| compound | symmetry | system | theory | remark | result |
|---|---|---|---|---|---|
| AgC6O3NH2Cl2 (012) surface | P-1, triclinic | from the bulk band edges | ML-HSE06 | - | ionisation energy 6.50 eV |
| YTaO4(001) covered by tetragonal PbTiO3(100) | - | - | ML-r2SCAN+rVV10 | this method failed a lab check | ideal work of separation 1.71 J/m² |
| MnRhS4 (011) surface | P21/c, monoclinic | - | ML-r2SCAN | - | surface energy per unit area 0.73 J/m² |
| La3NiBiS7 | P63, hexagonal | - | ML-r2SCAN | without LO-TO splitting | highest phonon wavenumber at q = 0 (without LO–TO splitting) 333 cm^-1 |
| P63/mmc C(0001) on Pnnm RuP2(010) | - | - | ML-r2SCAN+rVV10 | this method failed a lab check | ideal work of separation 0.30 J/m² |
| Fe2RuRh5W (031) surface | Pmmn, orthorhombic | - | ML-r2SCAN | - | work function Φ 4.86 eV |
| aluminum zirconium tungsten oxide glass (Zr/(Al+Zr+W) = 0.22, W/(Al+Zr+W) = 0.03) | - | - | ML-r2SCAN | a learned potential made the glass | low-frequency dielectric constant 11.8 |
| Zr15GeO32 (110) surface | I-42m, tetragonal | - | ML-r2SCAN+U | - | ionisation energy 6.68 eV |